As3H3F3AgSeO3S (space group P21/c) by ML-r2SCAN+rVV10 -> bulk modulus under hydrostatic loading 16 GPa
FeZr₃Br₁₅ (space group No. 167) by ML-r2SCAN+U -> F_vib(100 K) 13.6 meV atom⁻¹
LiY(SO₄)₂ (101) surface (space group No. 82) by ML-r²SCAN -> estimated energy gap at the surface 5.31 eV
amorphous Se₀.₆₃S₀.₃₄Sb₀.₀₃ by ML-r2SCAN+rVV10 (remark: a learned potential made the glass) -> average nearest-neighbor bond length 2.289 Å
PrCrS₃ (space group No. 62) by ML-r²SCAN -> mean sound speed 3.63 km/s
Ba₂MgAu₃In₄ (space group No. 115) by ML-r²SCAN -> imaginary part of the interband dielectric function at 0.5 eV 58
Zn2SnGeN4 (space group Pmn21) by ML-r2SCAN+rVV10 -> mass density 6.45 g cm⁻³
BaAgF₆ (space group No. 166) by ML-r²SCAN -> imaginary part of the interband dielectric function at 5 eV 1.30